Surrogate-model predictions

CuZn(110) on HfO2(001) (tetragonal zirconia structure)
functional: ML-r²SCAN+rVV10
remark: this method failed a lab check: a work of adhesion's change between two substrates
work of separation W_sep: 0.88 J m-2

monoclinic Ni3Sn4(100) deposited on monoclinic Zn2V2O7(110)
functional: ML-r²SCAN+rVV10
remark: this method failed a lab check: work of separation
work of separation W_sep: 1.24 J m-2

hexagonal FeSn(20-21) deposited on orthorhombic Cr3C2(001)
functional: ML-r²SCAN+rVV10
work of separation W_sep: 3.27 J m-2

hexagonal LaSeF(0001) deposited on cubic Na2Se(111)
functional: ML-r²SCAN+rVV10
work of separation W_sep: 0.88 J m-2

orthorhombic Si2N2O(100) deposited on tetragonal CdAs2(110)
functional: ML-r²SCAN+rVV10
work of separation W_sep: 1.57 J m-2

cubic Co2MnSn(111) deposited on monoclinic TaON(100)
functional: ML-r²SCAN+rVV10
remark: this method failed a lab check: work of separation
work of separation W_sep: 2.1 J m-2

tetragonal Ni3P(100) deposited on orthorhombic BaAg2(011)
functional: ML-r²SCAN+rVV10
work of separation W_sep: 1.95 J m-2

rhombohedral SrSn2As2(0001) deposited on hexagonal NbSe2(0001)
functional: ML-r²SCAN+rVV10
work of separation W_sep: 0.45 J m-2